ML-r2SCAN+rVV10 gives monoclinic Al6Zn3Po4Te8 (space group Cm) (at a temperature of 300 K) a lattice thermal conductivity without isotope scattering of 3.7 W/m-K.